Approximate values from a learned model for real and hypothetical materials (not first-principles results)

ML-r2SCAN predicts that Ag₂Cs₃O₄ [#63] has an estimated band gap E_g of 0.6 eV.
ML-r2SCAN predicts that CdCl₄SnTl₂ [#121] has an estimated band gap E_g of 2.0 eV.